# Machine-learning estimates for materials that may not exist (not first-principles results)

| crystal | symmetry | case | functional | E_f [eV] |
|---|---|---|---|---|
| Hf4CO2 | C2/m | neutral O vacancy, O-rich | ML-r2SCAN meta-GGA | 5.59 |